Machine-learning estimates, not calculations

ML-predicted r2SCAN+rVV10 predicts that the Ti(0001)/B-terminated AlB₂(0001) interface (remark: this method has passed no lab check, and failed one on pairs that react) has a work of separation of 6.42 J/m^2. ML-predicted r2SCAN+rVV10 gives NbAs(103) (I4₁md) on a LaAlO₃(10-14) (R-3c) substrate (remark: this method failed a lab check: work of separation) a work of separation of 0.92 J/m^2. ML-predicted r2SCAN+rVV10 predicts that NbO(100) (Pm-3m) on a HfC(100) (Fm-3m) substrate has a work of separation of 2.87 J/m^2. ML-predicted r2SCAN+rVV10 gives the Ir(001)/YB₆(111) interface (remark: this method has passed no lab check, and failed one on pairs that react) a work of separation of 3.86 J/m^2. ML-predicted r2SCAN+rVV10 predicts that R-3m Sb(0001) on P42/mnm IrO2(101) has a work of separation of 1.04 J/m^2. ML-predicted r2SCAN+rVV10 gives RuO₂(100) (P4₂/mnm) on an Ir(100) (Fm-3m) substrate a work of separation of 2.82 J/m^2. ML-predicted r2SCAN+rVV10 predicts that Ge₂ON₂(010) (Cmc2₁) on a BeF₂(10-10) (P3₁21) substrate has a work of separation of 1.91 J/m^2. ML-predicted r2SCAN+rVV10 predicts that Li₂Se(110) (Fm-3m) on a CsCl(110) (Pm-3m) substrate has a work of separation of 0.43 J/m^2. ML-predicted r2SCAN+rVV10 predicts that the Rh(111)/HfC(001) interface (remark: this method has passed no lab check, and failed one on pairs that react) has a work of separation of 3.8 J/m^2. ML-predicted r2SCAN+rVV10 gives PdCoO₂(01-12) (R-3m) on a CoGe(110) (C2/m) substrate a work of separation of 2.38 J/m^2. ML-predicted r2SCAN+rVV10 predicts that R3m NiS(02-21) on Im-3m Na(110) has a work of separation of 1.84 J/m^2. ML-predicted r2SCAN+rVV10 gives BaWO₄(112) (I4₁/a) on a KO(111) (Cmce) substrate a work of separation of 0.28 J/m^2. ML-predicted r2SCAN+rVV10 gives MoGe₂(101) (Pnma) on a Ti(0001) (P6₃/mmc) substrate a work of separation of 4.31 J/m^2. ML-predicted r2SCAN+rVV10 gives MoSe₂(0001) (P6₃/mmc) on a NaInS₂(10-11) (R-3m) substrate a work of separation of 0.29 J/m^2. ML-predicted r2SCAN+rVV10 gives ZrSi₂(001) (Cmcm) on an YNi₂(100) (Fd-3m) substrate a work of separation of 3.25 J/m^2. ML-predicted r2SCAN+rVV10 predicts that ThNi₂(0001) (P6/mmm) on a W(100) (Pm-3n) substrate has a work of separation of 5.26 J/m^2. ML-predicted r2SCAN+rVV10 predicts that the Rh(001)/BaO-terminated BaSnO₃(001) interface (remark: this method failed a lab check: a work of adhesion's change between two substrates) has a work of separation of 1.05 J/m^2. ML-predicted r2SCAN+rVV10 predicts that W(111) (Im-3m) on a BiOI(001) (P4/nmm) substrate (remark: this method failed a lab check: work of separation) has a work of separation of 0.86 J/m^2. ML-predicted r2SCAN+rVV10 gives TaNi₃(001) (Pmmn) on a TmAu(111) (Pm-3m) substrate a work of separation of 3.42 J/m^2. ML-predicted r2SCAN+rVV10 predicts that GaSb(110) (F-43m) on a LaOBr(001) (P4/nmm) substrate has a work of separation of 0.21 J/m^2. ML-predicted r2SCAN+rVV10 predicts that Hf₃Si₂(111) (P4/mbm) on a SnO₂(100) (P4₂/mnm) substrate (remark: this method failed a lab check: work of separation) has a work of separation of 4.98 J/m^2. ML-predicted r2SCAN+rVV10 gives Ta₃N₅(001) (Cmcm) on a MgSc₂S₄(110) (Fd-3m) substrate a work of separation of 1.05 J/m^2. ML-predicted r2SCAN+rVV10 predicts that ZrSi₂(010) (Cmcm) on a CoAl(110) (Pm-3m) substrate has a work of separation of 3.94 J/m^2. ML-predicted r2SCAN+rVV10 gives YCu₅(11-21) (P6/mmm) on a Sb(01-15) (R-3m) substrate a work of separation of 2 J/m^2.